Estimated by a model fitted to DFT

| formula | space group | case | functional | remark | result |
|---|---|---|---|---|---|
| monoclinic HfO2 | P21/c | C on O's site next to Cd on Hf's site | surrogate hybrid DFT (HSE06) | - | binding energy (positive if they attract) (between neutral defects) 5.64 eV |
| 3C-SiC | F-43m | lithium substitutional on silicon next to a copper interstitial defect (Li$_\text{Si}$–Cu$_\text{i}$) | ML-predicted hybrid DFT (HSE06) | - | binding energy (positive if they attract) (Li_Si(0) + Cu_i(+1) → Li_Si–Cu_i(+1)) 1.33 eV |
| hexagonal La2O3 | P-3m1 | Si on O's site next to Ti on La's site | ML-estimated hybrid DFT (HSE06) | - | binding energy (positive if they attract) (Si_O(+6) + Ti_La(+1) → Si_O–Ti_La(+7)) 0.67 eV |
| monoclinic ZrO$_{2}$ | - | silver substitutional on zirconium next to a barium substitutional on zirconium (AgZr–BaZr) | ML-predicted hybrid DFT (HSE06) | shallow levels aren't counted | transition level above valence band (0/-1) 0.86 eV |
| β-Ga$_{2}$O$_{3}$ | - | copper substitutional on gallium next to a zinc substitutional on gallium (CuGa–ZnGa) | ML-predicted hybrid DFT (HSE06) | - | binding energy (positive if they attract) (Cu_Ga(0) + Zn_Ga(-1) → Cu_Ga–Zn_Ga(-1)) 0.23 eV |
| InP | - | lanthanum substitutional on indium next to a tin substitutional on indium (LaIn–SnIn) | ML-hybrid DFT (HSE06) | - | binding energy (positive if they attract) (Fermi level at the conduction band's bottom) 0.03 eV |
| HfZrO$_{4}$ | Pc | tantalum substitutional on hafnium next to a lithium interstitial defect (Ta$_\text{Hf}$–Li$_\text{i}$), ordered alloy | surrogate hybrid DFT (HSE06) | shallow levels aren't counted | transition level above valence band (+2/+1) 4.45 eV |
| diamond (C) | - | substitutional tin dopant next to a potassium interstitial defect (Sn$_\text{C}$–K$_\text{i}$) | ML-estimated hybrid DFT (HSE06) | shallow levels aren't counted | transition level above valence band (+1/-1) 5.12 eV |
| alpha-Al$_{2}$O$_{3}$ | R-3c | beryllium substitutional on aluminum next to a lithium substitutional on aluminum (BeAl–LiAl) | ML-estimated hybrid DFT (HSE06) | shallow levels aren't counted | transition level above valence band (-1/-2) 1.83 eV |
| TiSi2 | Fddd | C migration by the vacancy mechanism, C54, on Si's site, paired with a vacancy of Si | estimated DFT (r2SCAN) | - | migration barrier 0.99 eV |
| alpha-quartz SiO2 | P3221 | Zn on Si's site next to interstitial F | estimated hybrid DFT (HSE06) | - | binding energy (positive if they attract) (Zn_Si(-1) + F_i(0) → Zn_Si–F_i(-1)) 1.76 eV |
| hexagonal BN | - | magnesium substitutional on boron next to a rhenium substitutional on boron (MgB–ReB) | ML-estimated hybrid DFT (HSE06) | - | binding energy (positive if they attract) (Mg_B(-1) + Re_B(-1) → Mg_B–Re_B(-2)) 0.08 eV |